formula	space group	case	functional	remark	result
SrCaPd3PtTl2In2	Pm	(011) surface	ML-PBEsol	-	γ_surf 0.85 J/m²
amorphous Si75Al19Y6 oxide	-	-	an ML model of a learned potential	-	volumetric mass density 2.42 g/cm³
CsSm(CO3)2	C2/c	N-on-O substitution	ML-r2SCAN with HSE06 band edges	further charges may be stable; 4f levels left out	donor level (+/0) above E_v 0.48 eV
amorphous Ga16Si7Te77	-	-	ML-r2SCAN+D3	a learned potential made the glass	formation energy -0.06 eV atom⁻¹
Cu3Au(111) bonded to CaTiO3(001) (orthorhombic perovskite type)	-	-	ML-r2SCAN+rVV10 with HSE06 band edges	-	n-type Schottky barrier height 0.36 eV
Na11Ti24N36	Pmmm	-	ML-r2SCAN	-	bulk modulus 177 GPa
BaAu2Ga2	Pnma	-	ML-PBEsol	-	ρ(300 K) 70 uOhm cm
B3AsO6	C2	-	ML-r2SCAN	-	high-frequency relative permittivity 3.08